Surrogate-model predictions

Crystal & Case & Functional & Energy gain upon P_Hf(-3) + S_O(0) → P_Hf–S_O(-3) [eV] \\
\hline
monoclinic HfO2 & nearest-neighbor pair of S substituting for O and P at a Hf site & ML-predicted HSE06 & 1.52 \\